Estimates from a network trained on simulations for possibly hypothetical materials

SrCdB2O5 in P21/c, (21-1) surface
functional: ML-r2SCAN
surface energy: 0.7 J/m^2

orthorhombic As₂CaCdSr in No. 36, (1 3 0) surface
functional: ML-r2SCAN
ionisation energy: 3.5 eV

LaNbO3 in Imma
functional: ML-r2SCAN
bulk modulus K: 186 GPa

Rh(100) contact to monolayer ZrS₂
functional: ML-r2SCAN+rVV10 with HSE06 band edges
remark: this method failed a lab check
Schottky barrier Φ_n: 0.7 eV

Mg2PN3 in Cc, (010) surface
functional: ML-r2SCAN
surface energy: 1.8 J/m^2

AgIn2AsS2 in I-4m2, (001) surface
functional: ML-r2SCAN+rVV10
surface energy: 0.4 J/m^2

Cmcm SrSn(010) on Fm-3m RbBr(100)
functional: ML-r2SCAN+rVV10
remark: this method failed a lab check
interfacial work of separation: 0.3 J/m^2

orthorhombic BrF₂Tl in No. 63
functional: ML-r2SCAN
average electron effective mass: 0.4 m0

monoclinic Nd₂NiO₆Ru in No. 14
functional: ML-HSE06
high-frequency dielectric constant ε_∞: 5.3

orthorhombic Ni₄P₄Pd₃ in No. 71
functional: ML-r2SCAN
intraband plasma frequency: 3.8 eV

monoclinic NaO₄ScSn in No. 14
functional: ML-r2SCANh
static dielectric constant ε_0: 13

cubic MgN₄ReSc in No. 218
functional: ML-r2SCAN
shear modulus G: 42 GPa

W on GaP(110)
functional: ML-r2SCAN
energy per unit interface area: 1.7 J/m^2

Rh(111) on NaTaO3(010) (orthorhombic perovskite structure)
functional: ML-r2SCAN+rVV10 with HSE06 band edges
Schottky barrier Φ_n: 0.7 eV

monoclinic Ba₄GeS₂Sn₃Te₆ in No. 6, migration of the Sn vacancy, ion charge: 2, path: the easiest
functional: ML-HSE06 on a learned potential's paths
diffusion barrier: 1.2 eV

amorphous SiO2/HfO2 with an oxide layer of 50% Rb and 50% Th
functional: ML-r2SCAN
remark: a learned potential made the glass; this method failed a lab check; the HfO2 is largely crystalline
shift in threshold voltage: -1.20 V

IrTa3 on amorphous HfSiO4
functional: ML-r2SCAN
remark: a learned potential made the glass
work per unit area to separate the interface without relaxation: 2.2 J/m^2

amorphous Al74B26
functional: ML-r2SCAN
remark: a learned potential made the glass
density: 3.4 g/cm^3

P-3m1 PtSe₂(0001) on Pnnm FeSe₂(101)
functional: ML-r2SCAN+rVV10
remark: this method failed a lab check
interfacial work of separation: 0.4 J/m^2

orthorhombic Ba₂H₄Sr in No. 62
functional: ML-r2SCAN
high-frequency dielectric constant ε_∞: 5.2

tetragonal B₃Ga₇Nd₃Pt₉ in No. 115
functional: ML-r2SCAN
remark: 4f levels left out
estimated bandgap energy: 0.0 eV

Ga₀.₄₃₇₅In₀.₅₆₂₅As/Ga₀.₇₅Al₀.₂₅Sb (substrate: InAs₀.₄₃₇₅Sb₀.₅₆₂₅(001))
functional: ML-HSE06 + spin-orbit coupling
remark: this method failed a lab check
conduction band discontinuity ΔE_c (positive if higher in the second layer): 1.0 eV

amorphous Te₀.₆₁Ge₀.₂₄Si₀.₁₅
functional: ML-r2SCAN+rVV10
remark: a learned potential made the glass
density: 4.9 g/cm^3

cubic Al₄N₃ in No. 214
functional: ML-r2SCAN
E_form: -1.1 eV per atom

Al₀.₆₈₇₅Ga₀.₃₁₂₅As₀.₂₅Sb₀.₇₅/Mg₀.₈₇₅Cd₀.₁₂₅Se (substrate: ZnTe(001))
functional: ML-HSE06 + spin-orbit coupling
remark: this method failed a lab check
valence band discontinuity ΔE_v (positive if higher in the first layer): 2.0 eV

hexagonal Co₁₃Rh₃ in No. 187, (10-11) surface
functional: ML-r2SCAN
surface energy: 2.5 J/m^2

cubic Ir in No. 225, dilute limit of Ru doping
functional: ML-r2SCAN
solution energy relative to the elemental solute: -0.2 eV

monoclinic Lu₂Mn₅Nd₄PdPt₈ in No. 6
functional: ML-r2SCAN
intraband plasma frequency: 2.2 eV

amorphous In₀.₇Y₀.₃O₁.₅/GaN
functional: ML-r2SCAN with hybrid band edges
remark: a learned potential made the glass; this method failed a lab check
conduction band discontinuity ΔE_c (positive if higher in the insulator): -1.1 eV

amorphous LaYOx (La:Y = 80:20)
functional: ML-r2SCAN with HSE06's shift
remark: a learned potential made the glass; this method failed a lab check
estimated optical band gap (Tauc): 4.9 eV

I-4 Ni3P(101) on P-4m2 Ga2AsP(100) [zincblende (110)]
functional: ML-r2SCAN+rVV10
remark: this method failed a lab check
interfacial work of separation: 2.0 J/m^2

MgCu2Si2 in P-3m1, (0001) surface
functional: ML-r2SCAN
WF: 4.5 eV